ML estimates for known or invented materials

We ran ML-r2SCAN meta-GGA on the largely disordered Ti3Tl–ZrO2 interface (remark: a learned potential made the glass) and found that its unrelaxed work of separation is 3.71 J m⁻².